# Values estimated by a neural network (not first-principles results)

With ML-HSE06+SOC, we obtain for AlAs0.6875P0.3125/In0.5Al0.5P on GaAs(001) an estimated energy gap of In0.5Al0.5P of 2.2 eV.